## Er5Si3 on top of c-BN(110)
ML-r2SCAN with HSE06 band edges results
remark: this method failed a lab check; 4f levels left out
electron barrier height: 2.7 eV

## Cr3Ge on top of F-terminated diamond(111)
ML-r2SCAN with HSE06 band edges results
remark: this method failed a lab check
electron barrier height: 0.6 eV

## Zr2Rh on AlN(10-10)
ML-r2SCAN with HSE06 band edges results
remark: this method failed a lab check
electron barrier height: 2.6 eV

## Ta on 6H-SiC(000-1)
ML-r2SCAN with HSE06 band edges results
remark: this method failed a lab check
electron barrier height: 0.6 eV

## LaPt5 on top of AlGaN2(0001)
ML-r2SCAN with HSE06 band edges results
remark: this method failed a lab check
electron barrier height: 1.9 eV

## Ca5Sb3 on top of c-BN(001)
ML-r2SCAN with HSE06 band edges results
remark: this method failed a lab check
electron barrier height: 3.2 eV

## YGa6 on top of Si(111), with N segregated at the interface
ML-r2SCAN with HSE06 band edges results
remark: this method failed a lab check
electron barrier height: 0.4 eV

## NiP3 on top of InAlAs2(001)
ML-r2SCAN with HSE06 band edges results
remark: this method failed a lab check
electron barrier height: 0.6 eV

## V3Ir on AlN(000-1)
ML-r2SCAN with HSE06 band edges results
remark: this method failed a lab check
electron barrier height: 2.4 eV

## Ta3Au on top of AlN(000-1)
ML-r2SCAN with HSE06 band edges results
remark: this method failed a lab check
electron barrier height: 2.0 eV

## Ru2B3 on ZnS(110)
ML-r2SCAN with HSE06 band edges results
remark: this method failed a lab check
electron barrier height: 1.3 eV

## Sr on top of ZnO(10-10)
ML-r2SCAN with HSE06 band edges results
remark: this method failed a lab check
electron barrier height: -0.2 eV

## WB2 on 6H-SiC(000-1)
ML-r2SCAN with HSE06 band edges results
remark: this method failed a lab check
electron barrier height: 0.4 eV

## PdSn3 on top of ZnS(001)
ML-r2SCAN with HSE06 band edges results
remark: this method failed a lab check
electron barrier height: 1.5 eV

## Ta on top of AlGaN2(10-10)
ML-r2SCAN with HSE06 band edges results
remark: this method failed a lab check
electron barrier height: 1.5 eV

## Re3B on top of GaN(0001)
ML-r2SCAN with HSE06 band edges results
remark: this method failed a lab check
electron barrier height: 0.9 eV

## Ni2In3 on top of N-terminated diamond(100)
ML-r2SCAN with HSE06 band edges results
remark: this method failed a lab check
electron barrier height: 3.3 eV

## CuGa2 on top of Si(111)
ML-r2SCAN with HSE06 band edges results
remark: this method failed a lab check
electron barrier height: 0.7 eV

## Ag3In on ZnO(10-10)
ML-r2SCAN with HSE06 band edges results
remark: this method failed a lab check
electron barrier height: 0.1 eV

## VNi2Ga on top of AlN(10-10)
ML-r2SCAN with HSE06 band edges results
remark: this method failed a lab check
electron barrier height: 2.7 eV

## FeB4 on top of 4H-SiC(000-1)
ML-r2SCAN with HSE06 band edges results
remark: this method failed a lab check
electron barrier height: 1.1 eV

## Cu2Sb on top of O-terminated diamond(100)
ML-r2SCAN with HSE06 band edges results
remark: this method failed a lab check
electron barrier height: 3.0 eV

## Ti2Ga3 on AlGaN2(0001)
ML-r2SCAN with HSE06 band edges results
remark: this method failed a lab check
electron barrier height: 1.2 eV

## MoNi3 on top of β-Ga2O3(100)
ML-r2SCAN with HSE06 band edges results
remark: this method failed a lab check
electron barrier height: 0.5 eV